1. ML MoS$_2$ supported on Cd(10$\bar{1}$0): ML-r2SCAN+rVV10 with HSE06 band edges (remark: this method failed a lab check) Schottky barrier height for electrons 0.35 eV